Surrogate-model predictions

At the ML-predicted r²SCAN+rVV10 level, TiGa3(001) deposited on rhombohedral LaAlO3(01-12) (remark: this method failed a lab check: work of separation) shows an ideal work of separation (W_sep) of 1.74 J/m^2. According to ML-predicted r²SCAN+rVV10, P63/mmc Hf2S(0001) on I41/amd TbPO4(110) (remark: this method failed a lab check: work of separation) has an ideal work of separation (W_sep) of 2 J/m^2. According to ML-predicted r²SCAN+rVV10, MgF2(110) deposited on NaLuS2(0001) has an ideal work of separation (W_sep) of 0.46 J/m^2. According to ML-predicted r²SCAN+rVV10, the Sc2Si2O7(110)–Ni(001) interface (remark: this method failed a lab check: a work of adhesion's change between two substrates) has a separation work of 1.21 J/m^2. At the ML-predicted r²SCAN+rVV10 level, I4/mmm TiH2(101) on I4/mcm Pt3Ge(101) shows an ideal work of separation (W_sep) of 2.64 J/m^2. At the ML-predicted r²SCAN+rVV10 level, I4/m Nb5Se4(100) on P213 PdGa(110) shows an ideal work of separation (W_sep) of 1.19 J/m^2. According to ML-predicted r²SCAN+rVV10, NaBr(110) deposited on ferroelectric orthorhombic ZrO2(110) has an ideal work of separation (W_sep) of 0.81 J/m^2. According to ML-predicted r²SCAN+rVV10, Ir(111) deposited on Sm(0001) has an ideal work of separation (W_sep) of 4.39 J/m^2. At the ML-predicted r²SCAN+rVV10 level, CuAu(110) deposited on TiO2(110) (P42/mnm) (remark: this method failed a lab check: work of separation) shows an ideal work of separation (W_sep) of 0.88 J/m^2. At the ML-predicted r²SCAN+rVV10 level, the 4H-structured SiC(11−20)–Ni(001) interface (remark: this method failed its lab check) shows a separation work of 3.84 J/m^2. According to ML-predicted r²SCAN+rVV10, TiRe(111) deposited on CrB(010) has an ideal work of separation (W_sep) of 5.21 J/m^2. At the ML-predicted r²SCAN+rVV10 level, SrMg2As2(0001) deposited on Ca3Ti2O7(100) shows an ideal work of separation (W_sep) of 1.35 J/m^2.